Properties predicted by machine learning for possibly hypothetical materials (not first-principles results)

[ML-r²SCAN with HSE06 band edges] V2Ga5/InGaAs2(001) (remark: this method failed a lab check): electron barrier = -0.02 eV
[ML-r2SCAN] Te7Ba (I4/mmm): shear modulus = 10.9 GPa
[ML-r²SCAN+rVV10 with HSE06 band edges] Cu(111) on K-ended KMgF3(001) (cubic perovskite structure): electron barrier = 5.79 eV
[ML-HSE06 on a learned potential's paths] Al3 N4 Y1 (Cm), diffusion of interstitial Al, ion charge: 3, path: the easiest: migration barrier = 0.97 eV
[ML-PBEsol] Be9Sn6BiMo16W18 (P6/mmm): shear modulus = 95 GPa
[ML-r²SCAN with HSE06's shift] aluminum tantalum gallium oxide glass (Al0.49Ta0.28Ga0.23O1.78) (remark: a learned potential made the glass; this method failed a lab check): predicted Tauc gap = 4.99 eV
[ML-HSE06 on a learned potential's paths] Sb2S3 (R-3m), Sb migration by the vacancy mechanism, charge: 3, path: the easiest: migration barrier = 0.76 eV
[ML-r²SCAN+rVV10] strontium boron silicon oxide glass (Sr0.38B0.35Si0.27O1.445) (remark: a learned potential made the glass): density = 3.30 g/cm³
[ML-HSE06 + spin-orbit coupling] GaAsSb (Sb content 37.5%)/In0.6875Al0.125Ga0.1875As0.5P0.5 heterojunction on GaP(001) (remark: this method failed a lab check): hole barrier from the first layer into the second = 0.71 eV
[ML-r2SCAN] Sr2Zn3O5 (Amm2): shear modulus = 42.1 GPa
[ML-r2SCAN] Ca8 Cu3 Li3 Sb13 (P21): plasma energy in r2SCAN = 3.10 eV
[ML-r²SCAN+rVV10] Ba5Ga6O14 (Cmc21): formation energy = -2.58 eV per atom